Machine-learning estimates, not calculations

Ga (001) [Cmce] on a Bi2SiO5 (100) [Cmc21] substrate was studied in ML-predicted r2SCAN+rVV10 (remark: this method failed a lab check: work of separation), where its work of interfacial separation equals 0.9 J/m². Pt (111) [Fm-3m] on a Pt2Ge3 (100) [Pnma] substrate was studied in ML-predicted r2SCAN+rVV10, where its work of interfacial separation equals 3.7 J/m². Nb2GaC (0001) [P63/mmc] on a CaSnO3 (01-12) [R-3] substrate was studied in ML-predicted r2SCAN+rVV10 (remark: this method failed a lab check: work of separation), where its work of interfacial separation equals 2.8 J/m². Within ML-predicted r2SCAN+rVV10, Sr (10-11) [P63/mmc] on a MgTe (10-10) [P63mc] substrate (remark: this method failed a lab check: work of separation) is found to have a work of interfacial separation of 0.8 J/m². Within ML-predicted r2SCAN+rVV10, I-42d CuInSe2(110) on Pnma Sr3GeO(100) is found to have a work of interfacial separation of 1.3 J/m². Pm-3m PrCd(111) on Pbcm PbO(100) was studied in ML-predicted r2SCAN+rVV10 (remark: this method failed a lab check: work of separation), where its work of interfacial separation equals 1 J/m². Pm-3n V3Sn(111) on R-3m Ge4As2Te7(0001) was studied in ML-predicted r2SCAN+rVV10 (remark: this method failed a lab check: work of separation), where its work of interfacial separation equals 2.5 J/m². Within ML-predicted r2SCAN+rVV10, Al (111) [Fm-3m] on a CuAl2 (211) [I4/mcm] substrate is found to have a work of interfacial separation of 2.2 J/m². CsAu (110) [Pm-3m] on a Xe (100) [Fm-3m] substrate was studied in ML-predicted r2SCAN+rVV10, where its work of interfacial separation equals 0.2 J/m². Ni3B (010) [Pnma] on a Ni3S2 (01-12) [R32] substrate was studied in ML-predicted r2SCAN+rVV10, where its work of interfacial separation equals 3.9 J/m². ZnTe (111)B [F-43m] on a Ge2Sb2Te5 (0001) [P-3m1] substrate was studied in ML-predicted r2SCAN+rVV10, where its work of interfacial separation equals 0.4 J/m². Within ML-predicted r2SCAN+rVV10, Ta2Se (001) [P4/nmm] on a PbSe (110) [Fm-3m] substrate (remark: this method failed a lab check: work of separation) is found to have a work of interfacial separation of 0.5 J/m². AuSn (10-10) [P63/mmc] on a HoTe (100) [Fm-3m] substrate was studied in ML-predicted r2SCAN+rVV10, where its work of interfacial separation equals 1.3 J/m². W (110) [Pm-3n] on an AlInP2 (112) [P-4m2] [zincblende (110)] substrate was studied in ML-predicted r2SCAN+rVV10 (remark: this method failed a lab check: work of separation), where its work of interfacial separation equals 3.1 J/m². Cmcm YGe3(010) on P-4m2 InGaSb2(001) [zincblende (100)] was studied in ML-predicted r2SCAN+rVV10 (remark: this method failed a lab check: work of separation), where its work of interfacial separation equals 1.7 J/m². Fe (110) [Im-3m] on an In (110) [I4/mmm] substrate was studied in ML-predicted r2SCAN+rVV10, where its work of interfacial separation equals 2.4 J/m². Within ML-predicted r2SCAN+rVV10, Re (10-10) [P63/mmc] on a CuAu (101) [P4/mmm] substrate is found to have a work of interfacial separation of 3.8 J/m². Sr2Nb5O9 (001) [P4/mmm] on a Ba2NF (0001) [R-3m] substrate was studied in ML-predicted r2SCAN+rVV10 (remark: this method failed a lab check: work of separation), where its work of interfacial separation equals 0.9 J/m². Within ML-predicted r2SCAN+rVV10, ThOS (001) [P4/nmm] on a CaZrO3 (010) [Pnma] substrate is found to have a work of interfacial separation of 1 J/m². Within ML-predicted r2SCAN+rVV10, ScRh3 (100) [Pm-3m] on a Ca (111) [Fm-3m] substrate is found to have a work of interfacial separation of 3.2 J/m². Within ML-predicted r2SCAN+rVV10, Mg (0001) [P63/mmc] on a WC (11-20) [P-6m2] substrate is found to have a work of interfacial separation of 2.5 J/m². Pm-3n Nb3Au(111) on P42/nmc ZrO2(101) was studied in ML-predicted r2SCAN+rVV10 (remark: this method failed a lab check: work of separation), where its work of interfacial separation equals 2.2 J/m². Within ML-predicted r2SCAN+rVV10, ScTe (10-10) [P63/mmc] on a MgI2 (0001) [P-3m1] substrate (remark: this method failed a lab check: work of separation) is found to have a work of interfacial separation of 0.2 J/m². ZrTe3 (001) [P21/m] on a Ta (100) [Im-3m] substrate was studied in ML-predicted r2SCAN+rVV10, where its work of interfacial separation equals 2.6 J/m².